Output of a DFT surrogate for known or invented materials:

| Formula | Space group | Theory | ε″ (interband, 0.5 eV) |
|---|---|---|---|
| SrRhCuSb2 | P4/nmm, no. 129 | ML-r2SCAN | 51 |
| Ca2Ni2Sb | C2/c, no. 15 | ML-r2SCAN | 39 |
| OsAl5 | I4/mcm, no. 140 | ML-r2SCAN | 37 |
| V4PdCu | I422 | ML-r2SCAN | 98 |
| Rh2As3 | P63/mmc, no. 194 | ML-r2SCAN | 50 |
| MgCoNiCu | F-43m | ML-r2SCAN | 45 |
| Sr2Ba6Bi3 | R-3c, no. 167 | ML-r2SCAN | 12 |
| Rh3Sn2Ge | P-62m, no. 189 | ML-r2SCAN | 29 |